Predictions of a model fitted to DFT for materials that may not exist (not calculations)

| formula | symmetry | system | method | remark | result |
|---|---|---|---|---|---|
| strontium tellurate (SrTeO4) | Pbcm | - | ML-r2SCAN | - | mean electron effective mass 0.53 electron masses |
| C24H22F2Ga4O6 | P-1 | - | ML-r2SCAN+rVV10 | - | hole mass 10.5 m_e |
| Mo3N2 | R-3m | - | ML-r2SCAN+rVV10 | - | bulk modulus 348 GPa |
| GeBe2Te3 | Cmc21 | (110) surface | ML-r2SCAN | - | ionization potential 5.09 eV |
| Ca1 Cl1 Cs1 I3 Na1 | Cmc21 | - | ML-r2SCAN | - | electronic permittivity by r2SCAN 3.00 |
| Fm-3m KF(100) on R-3m RbDyO2(10-14), fit 2 | - | - | ML-r2SCAN+rVV10 with HSE06 band edges | 4f levels left out | valence offset (film less substrate) -3.62 eV |
| In1 N8 Zr7 | Fm-3m | - | ML-r2SCAN | - | bulk modulus 243 GPa |
| Co7 Ga1 N2 | Fm-3m | - | ML-r2SCAN | - | plasma frequency 2.57 eV |
| ErMnCu2As3 | I4122 | - | ML-HSE06 | 4f levels left out | predicted band gap 0.00 eV |
| La2SnS5 | Pbam | As on Sn's site, in the growth that favours it most | ML-r2SCAN with HSE06 band edges | further charges may be stable | formation energy with Fermi level in mid gap 0.50 eV |
| YIr2/Si(110) interface | - | - | ML-r2SCAN with HSE06 band edges | this method failed a lab check | electron barrier 0.54 eV |
| As2 Hg1 S4 | P21/c | - | ML-HSE06 | without LO-TO splitting | highest zone-center phonon frequency 408 cm⁻¹ |
| ScRh3/InAs(110) interface | - | - | ML-r2SCAN with HSE06 band edges | this method failed a lab check | electron barrier -0.49 eV |
| a-S0.39Ca0.26Se0.21Si0.14 | - | - | ML-r2SCAN+rVV10 | a learned potential made the glass | density 3.08 g/cm³ |
| Ca3 O2 | P4/nmm | - | ML-r2SCAN | - | formation energy -2.55 eV per atom |
| Ir1 O5 Sn1 Sr1 | C2/c | - | ML-r2SCAN+U | without LO-TO splitting | highest zone-center phonon frequency 759 cm⁻¹ |